Surrogate-model predictions for materials that may not exist (not calculations):

[ML-r2SCAN+rVV10] TiN(001) on TaSi2(10−11) (C40 structure) (remark: this method failed a lab check): separation work = 1.77 J/m2
[ML-r2SCAN+rVV10] Rh(111)/La2SiO5(100) (X1 oxyorthosilicate structure) interface (remark: this method failed a lab check): separation work = 1.21 J/m2
[ML-r2SCAN+rVV10] Ni(111)/Ti2N(111) (anti-rutile structure) interface (remark: this method failed a lab check): separation work = 3.71 J/m2
[ML-r2SCAN+rVV10] Sr(111) on HfC(001) (rock salt structure) (remark: this method failed a lab check): separation work = 1.30 J/m2
[ML-r2SCAN+rVV10] Ga(010)/Si3N4(10−10) (β-silicon nitride structure) interface (remark: this method failed a lab check): separation work = 1.98 J/m2
[ML-r2SCAN+rVV10] Ag(001) on AlN(10−10) (wurtzite structure) (remark: this method failed a lab check): separation work = 1.50 J/m2
[ML-r2SCAN+rVV10] Zr(0001) on Co-ended CoSi(111) (FeSi structure) (remark: this method failed a lab check): separation work = 4.40 J/m2
[ML-r2SCAN+rVV10] Sc(0001) on NiSi2(111) (fluorite structure) (remark: this method failed a lab check): separation work = 3.62 J/m2
[ML-r2SCAN+rVV10] Mo(110) on MoSi2(110) (molybdenum disilicide structure) (remark: this method failed a lab check): separation work = 4.92 J/m2
[ML-r2SCAN+rVV10] Al(111)/SiO2(110) (rutile structure) interface (remark: this method failed a lab check): separation work = 0.88 J/m2
[ML-r2SCAN+rVV10] Li(110)/Ta-terminated TaN(10−12) (tungsten carbide structure) interface (remark: this method failed a lab check): separation work = 2.33 J/m2
[ML-r2SCAN+rVV10] CuZn(110)/IrO2(101) (rutile structure) interface (remark: this method failed a lab check): separation work = 2.36 J/m2
[ML-r2SCAN+rVV10] AgMg(110) on ZrO2(001) (tetragonal zirconia structure) (remark: this method failed a lab check): separation work = 1.14 J/m2
[ML-r2SCAN+rVV10] Li(110) on Si2N2O(110) (sinoite structure) (remark: this method failed a lab check): separation work = 2.26 J/m2
[ML-r2SCAN+rVV10] Ba(110)/Al-terminated Ti2AlC(0001) (211 MAX structure) interface (remark: this method failed a lab check): separation work = 1.46 J/m2
[ML-r2SCAN+rVV10] Ni(111)/Ti-terminated Ti2AlN(0001) (211 MAX structure) interface (remark: this method failed a lab check): separation work = 5.62 J/m2
[ML-r2SCAN+rVV10] Rh(111)/RuB2(210) (ruthenium diboride structure) interface (remark: this method failed a lab check): separation work = 4.17 J/m2
[ML-r2SCAN+rVV10] Cd(0001)/ZrSiO4(101) (zircon structure) interface (remark: this method failed a lab check): separation work = 0.79 J/m2
[ML-r2SCAN+rVV10] K(110)/OsB2(110) (ruthenium diboride structure) interface (remark: this method failed a lab check): separation work = 1.51 J/m2
[ML-r2SCAN+rVV10] Bi(0001)/LaAlO3(10−10) (rhombohedral perovskite structure) interface (remark: this method failed a lab check): separation work = 0.35 J/m2
[ML-r2SCAN+rVV10] TiN(001)/Co-terminated CoSi(111) (FeSi structure) interface (remark: this method failed a lab check): separation work = 2.24 J/m2
[ML-r2SCAN+rVV10] Ag(111)/IrSi(011) (MnP structure) interface (remark: this method failed a lab check): separation work = 2.32 J/m2
[ML-r2SCAN+rVV10] Tl(0001)/WO3(001) (monoclinic tungsten trioxide structure) interface (remark: this method failed a lab check): separation work = 0.70 J/m2
[ML-r2SCAN+rVV10] Sr(001)/YB2(10−11) (aluminium diboride structure) interface (remark: this method failed a lab check): separation work = 1.30 J/m2
[ML-r2SCAN+rVV10] Pd(001)/SrVO3(110) (cubic perovskite structure) interface (remark: this method failed a lab check): separation work = 1.34 J/m2
[ML-r2SCAN+rVV10] CuAu(101)/TiO2-terminated SrTiO3(001) (cubic perovskite structure) interface (remark: this method failed a lab check): separation work = 1.01 J/m2
[ML-r2SCAN+rVV10] TiN(001)/Al-terminated Ti2AlN(0001) (211 MAX structure) interface (remark: this method failed a lab check): separation work = 1.54 J/m2
[ML-r2SCAN+rVV10] Ni(111)/SnO2(100) (rutile structure) interface (remark: this method failed a lab check): separation work = 1.83 J/m2
[ML-r2SCAN+rVV10] TiN(001)/BeAl2O4(101) (olivine structure) interface (remark: this method failed a lab check): separation work = 1.32 J/m2
[ML-r2SCAN+rVV10] Zr(0001) on Ta2C(01−11) (anti-CdI2 structure) (remark: this method failed a lab check): separation work = 4.10 J/m2
[ML-r2SCAN+rVV10] Ce(001)/LaAlO3(10−14) (rhombohedral perovskite structure) interface (remark: this method failed a lab check): separation work = 1.68 J/m2
[ML-r2SCAN+rVV10] Rh(001)/MoB2(10−14) (rhombohedral MoB2 structure) interface (remark: this method failed a lab check): separation work = 4.72 J/m2